| Formula | Theory | Density [g/cm³] |
|---|---|---|
| amorphous Si0.92Ti0.05Y0.03O1.186N0.533 | an ML model of a learned potential | 2.65 |
| amorphous Ge27Si13S42Te18 | an ML model of a learned potential | 3.30 |
| amorphous Sb28Ga9Ge11Se52 | an ML model of a learned potential | 5.09 |
| amorphous Ge20As12S68 | an ML model of a learned potential | 2.51 |
| amorphous Ge18As33Te41Se8 | an ML model of a learned potential | 5.00 |
| amorphous Ge55As45 | an ML model of a learned potential | 4.85 |
| amorphous Ga15As18Se67 | an ML model of a learned potential | 4.38 |
| amorphous Ti71Si29 oxide | an ML model of a learned potential | 3.52 |
| amorphous Ge20Sb21Se59 | an ML model of a learned potential | 4.74 |
| amorphous 75SiO2–15Al2O3–10Sc2O3 (mol%) | an ML model of a learned potential | 2.51 |
| amorphous 42.7Al2O3–33.6MgO–9.9Ta2O5–13.7SiO2 (mol%) | an ML model of a learned potential | 3.79 |
| amorphous Ga10Ge32Se58 | an ML model of a learned potential | 4.55 |
| amorphous Ge26As22Se29Te23 | an ML model of a learned potential | 4.69 |
| amorphous Ge37As4Te53S6 | an ML model of a learned potential | 5.14 |
| amorphous Ti54Si46 oxynitride with 20% N | an ML model of a learned potential | 3.34 |
| amorphous La0.5Si0.47Ti0.03O1.339N0.274 | an ML model of a learned potential | 4.77 |
| amorphous Si0.77Sr0.23O1.118N0.435 | an ML model of a learned potential | 3.06 |
| amorphous Si14B10Ge4S72 | an ML model of a learned potential | 1.82 |
| amorphous Si96Ta4 oxide | an ML model of a learned potential | 2.39 |
| amorphous As24Sb32Ge7S37 | an ML model of a learned potential | 4.38 |
| amorphous Ga0.67Al0.33O1.054N0.297 | an ML model of a learned potential | 3.94 |
| amorphous As37La32Al31 oxynitride with 14% N | an ML model of a learned potential | 4.68 |
| amorphous La61Si36Ti3 oxide | an ML model of a learned potential | 5.05 |
| amorphous Si22As27Te42Se9 | an ML model of a learned potential | 4.38 |
| amorphous Al39Mg33Si28 oxide | an ML model of a learned potential | 2.70 |
| amorphous La0.55Si0.39Sc0.06O1.191N0.336 | an ML model of a learned potential | 5.04 |
| amorphous 81Al2O3–19Y2O3 (mol%) | an ML model of a learned potential | 3.45 |
| amorphous 91.3SiO2–8.7Nb2O5 (mol%) | an ML model of a learned potential | 2.50 |
| amorphous Sc0.42Y0.27Al0.23Ti0.08O1.299N0.161 | an ML model of a learned potential | 4.08 |
| amorphous Ge26Ga3Te71 | an ML model of a learned potential | 5.32 |
| amorphous Si50La50 oxynitride with 8% N | an ML model of a learned potential | 4.65 |
| Ge29Ga71 glass | an ML model of a learned potential | 4.79 |